This document contains no calculations or measurements, only machine-learned estimates of what each named method would give. Some random noise has been added.

Property: best-site segregation energy; system: one Cl atom in an interstitial position at the buried interface of Tl-covered Ge(001) (remark: an idealized interface); surrogate r2SCAN value: -3.0 eV.
We consider a substitutional P atom at an interface site in the Sb/SiGe(001) stack (remark: an idealized interface), for which the surrogate r2SCAN interfacial segregation energy is -0.7 eV.
The surrogate r2SCAN number for the interfacial segregation energy (energy at the preferred interface site, taking the semiconductor interior as zero) of one Cr atom in an interstitial position at the Ge(110) face beneath a layer of ZrGe2 (remark: an idealized interface) is -2.5 eV.
Question: For an interface between Li (bcc) and Si(111) containing S substituting for Si (remark: an idealized interface), what is the segregation energy (minimum dopant energy over interface sites minus its energy within the semiconductor) in surrogate r2SCAN? Answer: about -2.9 eV.
The segregation energy per dopant atom obtained with surrogate r2SCAN for substitutional Te on the Si site at the Si(001) face beneath a layer of V2B3 (remark: an idealized interface) is -1.58 eV.
Based on surrogate r2SCAN, the interfacial segregation energy (energy at the preferred interface site, taking the semiconductor interior as zero) for an extra Mn atom between lattice sites at the buried interface of Zr5Ge3 (Mn5Si3 type)-covered SiGe(001) (remark: an idealized interface) is estimated at -2.70 eV.
As for one In atom in place of a host Si atom at the Si(110) face beneath a layer of Os (hcp) (remark: an idealized interface), the best-site segregation energy (interface minus semiconductor interior) with surrogate r2SCAN comes out at -0.9 eV.
Result for B on the Si sublattice placed at the Cd-on-Si(111) interface (remark: an idealized interface), surrogate r2SCAN level, minimum segregation energy (interface minus semiconductor interior, at the most favourable site): about -0.66 eV.
For an interface between CaAg and Ge(001) containing one As atom in place of a host Ge atom (remark: an idealized interface), we find the surrogate r2SCAN energy of segregation (dopant at the optimal interface site minus dopant in the semiconductor) to be about -2.34 eV.
For reference, the surrogate r2SCAN segregation energy (final minus initial energy as the dopant leaves the semiconductor interior for the best interface site) for one Au atom in an interstitial position at the interface between Ni2Ge (Co2Si type) and Ge(001) (remark: an idealized interface) is about -2.59 eV.
Result for the amorphous Ta0.7Ga0.3O2.2/Si(001) heterointerface hosting the Mg_Si substitutional defect (remark: an idealized interface; a learned potential made the glass), surrogate r2SCAN level, energy of segregation (dopant at the optimal interface site minus dopant in the semiconductor): about -3.0 eV.
For the Na interstitial at the interface of HfGe2 (C49) on Si(001) (remark: an idealized interface), surrogate r2SCAN gives the bulk-to-interface transfer energy (dopant energy at the best interface site minus that in the semiconductor) as -1.1 eV.
If surrogate r2SCAN is used for Sb on Si(110) with a single Na interstitial at the interface (remark: an idealized interface), the resulting segregation energy (negative when the best interface site is more stable than a site inside the semiconductor) is -2.8 eV.
The surrogate r2SCAN result for the interfacial segregation energy (energy at the preferred interface site, taking the semiconductor interior as zero) of the Cr_i defect located at the Ge(110)/Er3Si5 boundary (remark: an idealized interface) is -3.1 eV.
If you need the solute segregation energy (energy with the dopant at its preferred interface site less that with it in the semiconductor) for an interface between Gd3Si5 and SiGe(110) containing a single Sb atom replacing Si (remark: an idealized interface), surrogate r2SCAN gives -1.5 eV.
Note that the surrogate r2SCAN segregation energy (final minus initial energy as the dopant leaves the semiconductor interior for the best interface site) for an interface between NbGe2 and Si(110) containing interstitial W (remark: an idealized interface) is -2.8 eV.
The entry for the TaAl3/Si(001) interface with substitutional As (remark: an idealized interface) records the surrogate r2SCAN dopant segregation energy as -0.9 eV.
